BaSnO$_{3}$–BaTi$_{0.75}$Sn$_{0.25}$O$_{3}$ heterointerface, strained to BaSnO$_{3}$ (001)
functional: an ML model of a dielectric-dependent hybrid + spin-orbit coupling
remark: this method failed a lab check
CBM of BaSn$_{0.25}$Ti$_{0.75}$O$_{3}$ relative to BaSnO$_{3}$: 0.73 eV

SrHfO$_{3}$–KNbO$_{3}$ heterointerface, strained to LSAT (001)
functional: an ML model of a dielectric-dependent hybrid + spin-orbit coupling
remark: this method failed a lab check
CBM of KNbO$_{3}$ relative to SrHfO$_{3}$: -3.12 eV

β-Ga$_{1.5}$In$_{0.5}$O$_{3}$–β-Ga$_{2}$O$_{3}$ heterointerface, strained to β-Al$_{0.5}$In$_{0.25}$Ga$_{1.25}$O$_{3}$ ($\bar{2}$01)
functional: an ML model of a dielectric-dependent hybrid + spin-orbit coupling
remark: this method failed a lab check
CBM of β-Ga$_{2}$O$_{3}$ relative to β-In$_{0.5}$Ga$_{1.5}$O$_{3}$: 0.11 eV

LaScO$_{3}$–KTaO$_{3}$ heterointerface, strained to KNbO$_{3}$ (001)
functional: an ML model of a dielectric-dependent hybrid + spin-orbit coupling
remark: this method failed a lab check
CBM of KTaO$_{3}$ relative to LaScO$_{3}$: -2.57 eV

PbTi$_{0.75}$Hf$_{0.25}$O$_{3}$–Ba$_{0.5}$Sr$_{0.5}$Sn$_{0.25}$Ti$_{0.75}$O$_{3}$ heterointerface, strained to LaIn$_{0.5}$Lu$_{0.5}$O$_{3}$ (001)
functional: an ML model of a dielectric-dependent hybrid + spin-orbit coupling
remark: this method failed a lab check
CBM of Ba$_{0.5}$Sr$_{0.5}$Sn$_{0.25}$Ti$_{0.75}$O$_{3}$ relative to PbHf$_{0.25}$Ti$_{0.75}$O$_{3}$: 0.11 eV

β-Ga$_{0.75}$Al$_{1.25}$O$_{3}$–β-Ga$_{2}$O$_{3}$ heterointerface, strained to β-Ga$_{2}$O$_{3}$ ($\bar{2}$01)
functional: an ML model of a dielectric-dependent hybrid + spin-orbit coupling
remark: this method failed a lab check
CBM of β-Ga$_{2}$O$_{3}$ relative to β-Al$_{1.25}$Ga$_{0.75}$O$_{3}$: -1.04 eV

Pb$_{0.5}$Ca$_{0.5}$HfO$_{3}$–PbSnO$_{3}$ heterointerface, strained to Ba$_{0.5}$Ca$_{0.5}$ZrO$_{3}$ (001)
functional: an ML model of a dielectric-dependent hybrid + spin-orbit coupling
remark: this method failed a lab check
CBM of PbSnO$_{3}$ relative to Ca$_{0.5}$Pb$_{0.5}$HfO$_{3}$: -1.88 eV

PbSnO$_{3}$–AgTaO$_{3}$ heterointerface, strained to K$_{0.5}$Ag$_{0.5}$TaO$_{3}$ (001)
functional: an ML model of a dielectric-dependent hybrid + spin-orbit coupling
remark: this method failed a lab check
CBM of AgTaO$_{3}$ relative to PbSnO$_{3}$: 0.16 eV

PbZrO$_{3}$–LaSc$_{0.75}$Al$_{0.25}$O$_{3}$ heterointerface, strained to SrHf$_{0.25}$Ti$_{0.75}$O$_{3}$ (001)
functional: an ML model of a dielectric-dependent hybrid + spin-orbit coupling
remark: this method failed a lab check
CBM of LaAl$_{0.25}$Sc$_{0.75}$O$_{3}$ relative to PbZrO$_{3}$: 2.22 eV

β-Ga$_{1.5}$In$_{0.5}$O$_{3}$–β-AlGa$_{0.75}$In$_{0.25}$O$_{3}$ heterointerface, strained to β-Al$_{0.25}$In$_{0.25}$Ga$_{1.5}$O$_{3}$ ($\bar{2}$01)
functional: an ML model of a dielectric-dependent hybrid + spin-orbit coupling
remark: this method failed a lab check
CBM of β-AlIn$_{0.25}$Ga$_{0.75}$O$_{3}$ relative to β-In$_{0.5}$Ga$_{1.5}$O$_{3}$: 0.72 eV

PbHfO$_{3}$–BiLuO$_{3}$ heterointerface, strained to LaInO$_{3}$ (001)
functional: an ML model of a dielectric-dependent hybrid + spin-orbit coupling
remark: this method failed a lab check
CBM of BiLuO$_{3}$ relative to PbHfO$_{3}$: 0.38 eV

LaGaO$_{3}$–CaSnO$_{3}$ heterointerface, strained to AgNbO$_{3}$ (001)
functional: an ML model of a dielectric-dependent hybrid + spin-orbit coupling
remark: this method failed a lab check
CBM of CaSnO$_{3}$ relative to LaGaO$_{3}$: -1.37 eV